{"compound": "Sn(100) on SnO2-ended BaSnO3(001) (cubic perovskite structure)", "method": "ML-r²SCAN+rVV10 with HSE06 band edges", "n-type barrier height [eV]": -0.2}
{"compound": "1L-ZrSe3 on a Ru (10-10) electrode", "method": "ML-r²SCAN+rVV10 with HSE06 band edges", "remark": "this method failed a lab check", "n-type barrier height [eV]": 0.2}
{"compound": "GaSb0.125As0.875/GaSb0.9375As0.0625 heterostructure on AlP0.875Sb0.125(110)", "method": "ML-HSE06+SOC", "remark": "this method failed a lab check", "valence band step from the second layer to the first layer [eV]": -0.9}
{"compound": "Sr2Ni", "space_group": "P-3m1", "method": "ML-r²SCAN, quasi-harmonic to first order", "average linear CTE at 300 K (r2SCAN) [10⁻⁶/K]": 18}